* NbAl2Zn2Co2Rh2 (P-3m1), (0001) surface: an ML model of the study of adsorption in HSE06 (starting from r2SCAN's structures) C adsorption energy (HSE06) 3.17 eV
* Ba₈Sr₁₂As₁₀N₅(103) surface (I4/mmm, No. 139): ML-r²SCAN energy of adsorption of NH₂ (r²SCAN meta-GGA) -1.03 eV
* Sc₂TePdSe(11-20) surface (R-3m, No. 166): an ML model of the study of adsorption in HSE06+D4 (starting from r2SCAN's structures) OH adsorption energy (HSE06+D4) -1.90 eV
* Ca6Sb2Te3 (C2/m), (10-1) surface: ML-r²SCAN meta-GGA (r2SCAN) adsorption energy for *H 0.48 eV